Rough figures, taken from calculations and perturbed at random

{"formula": "HfO2", "case": "mobile interstitial N with charge +3, monoclinic", "xc": "approximate r2SCAN", "kinetic barrier to long-range diffusion (within the (1 0 0) plane) [eV]": 1.76}
{"formula": "2H-AlN", "case": "Zr on Al's site next to interstitial H", "xc": "approximate HSE06", "transition level above valence band (+2/0) [eV]": 2.14}
{"formula": "m-ZrO2", "case": "nearest-neighbor pair of an O vacancy and a vacancy on the O site", "xc": "approximate HSE06", "0/-1 charge-state transition energy above the VBM [eV]": 4.27}
{"formula": "Al2O3", "case": "F interstitial in charge state -1, θ-phase", "xc": "approximate r2SCAN", "migration barrier (along [0 1 0]) [eV]": 0.47}
{"formula": "4H-SiC", "case": "Ti replacing a Si atom next to the C vacancy", "xc": "approximate HSE06", "-1/-2 charge-state transition energy above the VBM [eV]": 2.22}
{"formula": "beta-Ga2O3", "case": "nearest-neighbor pair of Fe at a Ga site and Ca substituting for Ga", "xc": "approximate HSE06", "binding energy of the complex formed via Ca_Ga(0) + Fe_Ga(0) → Ca_Ga–Fe_Ga(0) [eV]": 0.79}
{"formula": "quartz (SiO2)", "sg": "P3221", "case": "Ge on Si's site next to interstitial Cu", "xc": "approximate HSE06", "remark": "the host may rearrange around Ge_Si–Cu_i(-1)", "ε(+1/-1) above the valence band maximum [eV]": 5.03}
{"formula": "wurtzite GaN", "case": "Li replacing a Ga atom next to Si in place of one Ga atom", "xc": "approximate HSE06", "binding energy associated with Li_Ga(-2) + Si_Ga(+1) → Li_Ga–Si_Ga(-1) [eV]": 1.4}
{"formula": "BN", "sg": "F-43m", "case": "S on the N sublattice as a nearest neighbour of the B monovacancy", "xc": "approximate HSE06", "energy gain upon S_N(+1) + v_B(-2) → S_N–v_B(-1) [eV]": 4.51}
{"formula": "diamond cubic Si", "sg": "Fd-3m", "case": "first-neighbour pair formed by an interstitial Li atom and a vacancy left by a missing Si atom", "xc": "approximate HSE06", "remark": "the atom fills the vacancy", "ε(-1/-2) referenced to the valence band edge [eV]": 1.07}